Machine-learning estimates, not calculations

formula & method & remark & W$_{sep}$ [J/m²] \\
\hline
WC-type ZrTe(11-20)/cubic YZn(111) interface & surrogate r2SCAN+rVV10 & - & 1.9 \\
Be(0001) on a SrVO$_{3}$(110) substrate & surrogate r2SCAN+rVV10 & this method has passed no lab check, and failed one on pairs that react & 1.8 \\
orthorhombic ZnGeN$_{2}$(010)/monoclinic HfSe$_{3}$(001) interface & surrogate r2SCAN+rVV10 & - & 0.4 \\
tetragonal BaS$_{3}$(101)/InSe(0001) (P6$_{3}$/mmc) interface & surrogate r2SCAN+rVV10 & - & 0.3 \\
cubic Co$_{2}$MnSi(110)/cubic GaAs(100) interface & surrogate r2SCAN+rVV10 & this method failed a lab check: work of separation & 2.3 \\
hexagonal MnBi(10-10)/cubic Ir$_{3}$Ge$_{7}$(110) interface & surrogate r2SCAN+rVV10 & - & 1.9 \\
pyrite-type PdAs$_{2}$(110)/tetragonal Ba$_{2}$ZnN$_{2}$(001) interface & surrogate r2SCAN+rVV10 & this method failed a lab check: work of separation & 1.2 \\
cubic HfRu(100)/emplectite BiCuS$_{2}$(001) interface & surrogate r2SCAN+rVV10 & this method failed a lab check: work of separation & 3.4 \\
cubic SrTiO$_{3}$(110)/cubic Rb$_{3}$AuO(110) interface & surrogate r2SCAN+rVV10 & - & 0.6 \\
hexagonal YSi$_{2}$(11-20)/cubic GaAs(111)A interface & surrogate r2SCAN+rVV10 & this method failed a lab check: work of separation & 1.2 \\
tetragonal VNi$_{3}$(101)/hexagonal YCu$_{5}$(10-10) interface & surrogate r2SCAN+rVV10 & - & 4.1 \\
cubic RhSi(100)/TiSi$_{2}$(111) (Fddd) interface & surrogate r2SCAN+rVV10 & - & 2.5 \\